LaNiGe2As2Rh2 [Imm2] | ML-r2SCAN | perceptual lightness L*: 75
C14H11ClN4O2S [P-1] | ML-r2SCAN+rVV10 | E(VB) − E(VB−1): 0.05 eV
Ti6Co5Pt [Immm] | ML-r2SCAN | elastic constant C66: 84 GPa
C10H8CdN6S2 [Cmce] | ML-r2SCAN+rVV10 shifted to the HSE06 gap | direct absorption onset at α = 10 μm⁻¹: 4.0 eV
SrCa4La5 [P4/mmm] | ML-r2SCAN | B/G ratio: 1.6
Ca4Y2Cu4Te6Se3 [Pnma], hydrogen at an interstitial site (H_i), under the most favorable growth conditions for the defect | ML-r2SCAN with HSE06 band edges (remark: further charges may be stable) | formation energy at the VBM for charge state +1: 1.5 eV
Nd8W2Ga [I-4] | ML-r2SCAN | root mean square (RMS) electron velocity on the Fermi surface: 2.0 ×10⁵ m/s
BaSnSi2O6 [P21/c] | ML-HSE06 | electronic part of the polarisability (αel): 15 Å³ per formula unit